# Machine-learning estimates for real and hypothetical materials

We ran ML-r²SCAN on Be2TeS (space group I-42d, #122) and found that its vibrational free energy at 600 K is -57 meV/atom.

We ran ML-r²SCAN on V6Si2B (space group P-4) and found that its vibrational free energy at 600 K is -53 meV/atom.

When MnCo2Al3 (space group I-4m2) is calculated with ML-r²SCAN, the vibrational free energy at 600 K is -81 meV/atom.

We ran ML-r²SCAN on Sr4GeTi3O12 (space group P1) and found that its vibrational free energy at 600 K is -59 meV/atom.

We ran ML-r²SCAN on GaAlTeO6 (space group P4_2nm, #102) and found that its vibrational free energy at 600 K is -1 meV/atom.

When Ba3Mg4Ga2S10 (space group P-42m, #111) is calculated with ML-r2SCAN+rVV10, the vibrational free energy at 600 K is -134 meV/atom.

We ran ML-r2SCAN+U on VCr3Sn3Te3O17 (space group P2_1/c, #14) and found that its vibrational free energy at 600 K is -39 meV/atom.

We ran ML-r2SCAN+rVV10 on Y4Hf2S5N4 (space group Pm, #6) and found that its vibrational free energy at 600 K is -88 meV/atom.

When Ba2CdGa2As4 (space group C2/m) is calculated with ML-r2SCAN+rVV10, the vibrational free energy at 600 K is -211 meV/atom.

When IrOs6I3 (space group R-3c, #167) is calculated with ML-r2SCAN+rVV10, the vibrational free energy at 600 K is -188 meV/atom.

When Ca5Mg5Al5Pt (space group Cmcm, #63) is calculated with ML-r²SCAN, the vibrational free energy at 600 K is -148 meV/atom.

When LiSrC3O3N3 (space group C2/c, #15) is calculated with ML-r²SCAN, the vibrational free energy at 600 K is 37 meV/atom.

We ran ML-r2SCAN+U on Ra2NiZr2O7 (space group P-42_1m, #113) and found that its vibrational free energy at 600 K is -89 meV/atom.

When Ba2LiInSe2S2 (space group C2, #5) is calculated with ML-r2SCAN+rVV10, the vibrational free energy at 600 K is -182 meV/atom.

When NaBi(CN)2 (space group C2/c, #15) is calculated with ML-r²SCAN, the vibrational free energy at 600 K is -74 meV/atom.

We ran ML-r2SCAN+U on BaCo(PO4)2 (space group R-3, #148) and found that its vibrational free energy at 600 K is -9 meV/atom.

We ran ML-r²SCAN on Zr2AlN (space group P6_3/mmc, #194) and found that its vibrational free energy at 600 K is -81 meV/atom.

When B2TeSe4 (space group I4/m, #87) is calculated with ML-r2SCAN+rVV10, the vibrational free energy at 600 K is -119 meV/atom.

We ran ML-r2SCAN+U on MnCuMoWF12 (space group P1, #1) and found that its vibrational free energy at 600 K is -102 meV/atom.

When AuGeS2 (space group Cc, #9) is calculated with ML-r²SCAN, the vibrational free energy at 600 K is -171 meV/atom.

We ran ML-r²SCAN on Ac3NO3 (space group Pnma, #62) and found that its vibrational free energy at 600 K is -131 meV/atom.

We ran ML-r²SCAN on La3Rh4Ge4 (space group Cm, #8) and found that its vibrational free energy at 600 K is -190 meV/atom.

We ran ML-r2SCAN+U on SrHf2O5 (space group Pmmn, #59) and found that its vibrational free energy at 600 K is -68 meV/atom.

When YCuP2Se6 (space group P-31c, #163) is calculated with ML-r2SCAN+rVV10, the vibrational free energy at 600 K is -172 meV/atom.